Surrogate-model predictions

| formula | symmetry | case | functional | migration barrier [eV] |
|---|---|---|---|---|
| zinc blende aluminium arsenide | F-43m, cubic | Ga interstitial migration, q=-1 | estimated HSE06 | 1.05 |
| C | Fd-3m | Ba migration by the vacancy mechanism, diamond-cubic, on C's site, paired with a vacancy of C, charge -2 | surrogate r2SCAN | 8.85 |
| 3C-carborundum | F-43m, cubic | F interstitial migration, q=+1 | surrogate HSE06 | 2.79 |
| monoclinic zirconium(IV) oxide | P2₁/c, monoclinic | Co interstitial migration, q=+3 | surrogate r2SCAN | 3.41 |
| β-gallium sesquioxide | C2/m, monoclinic | vacancy-assisted diffusion of substitutional Te on O sites, q=+2 | estimated HSE06 | 2.8 |
| bixbyite yttrium sesquioxide | Ia-3, cubic | vacancy-assisted diffusion of substitutional As on O sites, q=+1 | ML-predicted r2SCAN | 2.26 |
| fluorite-type calcium difluoride | Fm-3m, cubic | Hf interstitial migration, q=+4 | surrogate HSE06 | 3.02 |
| zinc blende cadmium(II) telluride | F-43m, cubic | Br interstitial migration, q=+1 | estimated HSE06 | 0.88 |